| Crystal | Symmetry | Case | Method | CO adsorption energy (HSE06+D4) [eV] |
|---|---|---|---|---|
| cubic Zn3SiGe4P4 | Im-3m, no. 229 | (211)-oriented surface | an ML model of the study of adsorption in HSE06+D4 (starting from r2SCAN+rVV10's structures) | -0.68 |